Surrogate-model predictions for known or invented materials (not calculations).

When PdAl2In2 [R-3m] is calculated with ML-DFT (r2SCAN), the imaginary dielectric function ε2 (interband only) at 1.5 eV is 35.8.